compound  space group  system  method  remark  result
MnScGaS4  No. 62  vanadium-for-Ga substitution  ML-r2SCAN+rVV10 with HSE06 band edges  further charges may be stable  ε(0/1−) − E_v 1.89 eV
Cs3B6H12S4Br  P63mc  (11-20) surface, from the bulk band edges  ML-HSE06  -  E_vac − E_VBM 6.64 eV